Q: What does ML-DFT-r2SCAN give for W2Fe8Si5 (P42/mnm, #136)?
A: The Drude plasma frequency is 1.88 eV.

Q: What does ML-r2SCAN+rVV10 give for Y5SbSe5 (C2/m, #12)?
A: The Drude plasma frequency is 3.44 eV.

Task: estimate the ML-DFT-r2SCAN result for Al2IrO5 (C2/c, #15).
Answer: Drude plasma frequency 1.04 eV

Task: estimate the ML-DFT-r2SCAN result for PdCo3Si2 (P-3m1, #164).
Answer: Drude plasma frequency 4.40 eV

Q: What does ML-DFT-r2SCAN give for CaAg2In3 (C2/m, #12)?
A: The Drude plasma frequency is 4.56 eV.

Q: What does ML-DFT-r2SCAN give for YCo3Cu2 (P6/mmm, #191)?
A: The Drude plasma frequency is 4.01 eV.

Task: estimate the ML-DFT-r2SCAN result for Sr2AgSi3 (Fddd, #70).
Answer: Drude plasma frequency 1.20 eV

Q: What does ML-DFT-r2SCAN give for LaTi3Ga4Cu3 (P-3, #147)?
A: The Drude plasma frequency is 2.00 eV.